These calculated values have been blurred a little, so none is exact

approximate HSE06 hybrid DFT run on m-HfO2, Lu(Hf)-Ti(Hf) finished: (2+/1+) charge transition level above the VBM = 0.24 eV